Output of a DFT surrogate for possibly hypothetical materials (not simulated directly).

Within ML-r2SCAN, CaLa2Ni8Pt (R-3m) is found to have an estimated band gap of 0.0 eV.
Selenium-site bromine (Br_Se) in HgZn4Se4S (Imm2) (at the chemical potential limit most favorable to the defect) was studied in ML-r²SCAN with HSE06 band edges (remark: further charges may be stable), where its formation energy with the Fermi level at midgap equals 0.4 eV.
3C-SiC (100) contacted by Nb3Pb was studied in ML-r²SCAN with HSE06 band edges (remark: this method failed a lab check), where its n-type barrier height equals 0.4 eV.
Within ML-r²SCAN and r²SCAN+rVV10, K9Rb3Er8I36 (P2_1) is found to have an ε_inf of 3.4.
a-SiO2/(B,Gd)Ox/a-HfO2 (B:Gd = 50:50 in the interlayer) was studied in ML-r2SCAN (remark: a learned potential made the glass; this method failed a lab check; the HfO2 is largely crystalline), where its Vth shift equals -0.32 V.
Within ML-r²SCAN+U, with HSE06's ε∞, Zn3MnFe8O16 (P-4m2) is found to have a total (electronic + ionic) dielectric constant of 15.
Within ML-r2SCAN, LaCeZnRhAu (R-3) is found to have an estimated band gap of 0.0 eV.
Within ML-r2SCAN, the Ca–Hg exchange defect in HgCa5O6 (C2/m) (charge: 0) is found to have a ΔE for site exchange of a nearby atom pair of 0.0 eV.